Surrogate-model predictions for real and hypothetical materials (not first-principles results).

Ir (001)/TiAl-ended Ti3AlN (001) (antiperovskite structure) | ML-r²SCAN+rVV10 (remark: this method failed a lab check) | work of adhesion (capped at twice the metal surface energy): 5.5 J/m2
Au(001) on SrMoO4(112) (scheelite structure) | ML-r²SCAN+rVV10 (remark: this method failed a lab check) | work of adhesion (capped at twice the metal surface energy): 0.57 J/m2
Sn (100)/BaSO4 (100) (baryte structure) | ML-r²SCAN+rVV10 (remark: this method failed a lab check) | work of adhesion (capped at twice the metal surface energy): 0.322 J/m2
Ca (111)/La2SiO5 (100) (X1 oxyorthosilicate structure) | ML-r²SCAN+rVV10 (remark: this method failed a lab check) | work of adhesion (capped at twice the metal surface energy): 1.00 J/m2
Ca (001)/TaN-ended Ta2N (10−11) (ε-Fe2N structure) | ML-r²SCAN+rVV10 (remark: this method failed a lab check) | work of adhesion (capped at twice the metal surface energy): 1.08 J/m2
Cu3Au (111)/Mo-ended MoC (0001) (tungsten carbide structure) | ML-r²SCAN+rVV10 (remark: this method failed a lab check) | work of adhesion (capped at twice the metal surface energy): 3.33 J/m2
NiAl (110)/Hf-ended SrHfO3 (101) (orthorhombic perovskite structure) | ML-r²SCAN+rVV10 (remark: this method failed a lab check) | work of adhesion (capped at twice the metal surface energy): 1.45 J/m2
Ca (001)/Ta2Si (112) (CuAl2 structure) | ML-r²SCAN+rVV10 (remark: this method failed a lab check) | work of adhesion (capped at twice the metal surface energy): 1.11 J/m2